Machine-learning estimates, not calculations

Within ML-HSE06 hybrid DFT, the fluorine-boron pair (F_C–B_C) in 4H-carborundum is found to have a binding energy (positive if they attract) (between neutral defects) of 3.26 eV.